Machine-learning estimates, not calculations

When a B1 ThSe(100)/cubic BAs(110) junction is calculated with estimated r2SCAN+rVV10 (remark: this method failed a lab check: work of separation), the work of separation per unit area is 1.57 J/m². When a cubic LaMg(110)/cubic Mo3Ga(110) junction is calculated with estimated r2SCAN+rVV10, the work of separation per unit area is 3.03 J/m². When a monoclinic Zn3Mo2O9(101)/monoclinic SrSiO3(10-1) junction is calculated with estimated r2SCAN+rVV10, the work of separation per unit area is 0.85 J/m². We ran estimated r2SCAN+rVV10 on R-3m RbLaO2(0001) on P63/m Si3N4(0001) and found that its work of separation per unit area is 0.93 J/m². When a hcp Er(0001)/rhombohedral KPrO2(0001) junction is calculated with estimated r2SCAN+rVV10 (remark: this method failed a lab check: work of separation), the work of separation per unit area is 0.35 J/m². When an orthorhombic CaZrO3(001)/cubic BAs(110) junction is calculated with estimated r2SCAN+rVV10, the work of separation per unit area is 1.45 J/m². We ran estimated r2SCAN+rVV10 on the rock salt-structured NaF(001)–Sc(0001) interface (remark: this method failed a lab check: a work of adhesion's change between two substrates) and found that its interface separation energy is 0.55 J/m². When a cubic NaCl(100)/α-NdB3O6(10-1) junction is calculated with estimated r2SCAN+rVV10, the work of separation per unit area is 0.44 J/m². When a monoclinic MoO2(100)/tetragonal Ta2Ni(110) junction is calculated with estimated r2SCAN+rVV10, the work of separation per unit area is 3.59 J/m². We ran estimated r2SCAN+rVV10 on an orthorhombic WTe2(001)/zircon-type NbBO4(100) junction (remark: this method failed a lab check: work of separation) and found that its work of separation per unit area is 0.32 J/m². When a tetragonal InBi(001)/hexagonal Ru(10-11) junction is calculated with estimated r2SCAN+rVV10, the work of separation per unit area is 2.41 J/m². We ran estimated r2SCAN+rVV10 on a hexagonal NbSi2(0001)/orthorhombic CaCl2(010) junction (remark: this method failed a lab check: work of separation) and found that its work of separation per unit area is 0.8 J/m². We ran estimated r2SCAN+rVV10 on Pa-3 PdAs2(100) on P-3m1 Ag2F(10-10) and found that its work of separation per unit area is 1.22 J/m². We ran estimated r2SCAN+rVV10 on Im-3m Mo(100) on I41/amd YSi2(001) and found that its work of separation per unit area is 4.3 J/m². When a cubic NiMnSb(100)/orthorhombic VB(111) junction is calculated with estimated r2SCAN+rVV10, the work of separation per unit area is 3.7 J/m². When a cubic ZnSe(111)B/tetragonal Th2N2Te(101) junction is calculated with estimated r2SCAN+rVV10, the work of separation per unit area is 1.29 J/m². When a monoclinic ZrTe3(001)/tetragonal NbP(001) junction is calculated with estimated r2SCAN+rVV10, the work of separation per unit area is 2.23 J/m². When a P-Ti3AlC(100)/cubic SiC2N4(100) junction is calculated with estimated r2SCAN+rVV10 (remark: this method failed a lab check: work of separation), the work of separation per unit area is 2.18 J/m². When an orthorhombic ZrSi(010)/orthorhombic LaRh(001) junction is calculated with estimated r2SCAN+rVV10, the work of separation per unit area is 2.53 J/m². We ran estimated r2SCAN+rVV10 on a tetragonal Ta2Ni(101)/cubic ScPd3(100) junction and found that its work of separation per unit area is 4.31 J/m². When a rhombohedral Ti2O3(0001)/H-phase Ti2AlN(0001) junction is calculated with estimated r2SCAN+rVV10, the work of separation per unit area is 3.19 J/m². When a hexagonal NbAu2(10-11)/cubic PbSe(100) junction is calculated with estimated r2SCAN+rVV10 (remark: this method failed a lab check: work of separation), the work of separation per unit area is 1.45 J/m². When a pyroxene-type BiGaO3(001)/monoclinic Bi2O3(010) junction is calculated with estimated r2SCAN+rVV10, the work of separation per unit area is 0.55 J/m². When P63mc ZnO(0001)A on Fd-3m Si(111) is calculated with estimated r2SCAN+rVV10, the work of separation per unit area is 2.75 J/m².